interface of Pb0.5Ba0.5ZrO3 with LaScO3, strained to PbHfO3 (001) | an ML model of a dielectric-dependent hybrid + spin-orbit coupling (remark: this method failed a lab check) | conduction-band edge of LaScO3 above that of Ba0.5Pb0.5ZrO3 1.4 eV
interface of KTaO3 with Bi0.5Y0.5ScO3, strained to SrTiO3 (001) | an ML model of a dielectric-dependent hybrid + spin-orbit coupling (remark: this method failed a lab check) | conduction-band edge of Y0.5Bi0.5ScO3 above that of KTaO3 1.5 eV